These calculated values have been blurred a little, so none is exact

We ran approximate HSE06 on Cu at an interstitial site immediately neighbouring one N atom in place of a host O atom in monoclinic HfO2 (P21/c) (remark: the host may rearrange around N_O–Cu_i(+6); N_O–Cu_i(+6) may not be converged) and found that its binding energy associated with N_O(+4) + Cu_i(+2) → N_O–Cu_i(+6) is -1.32 eV.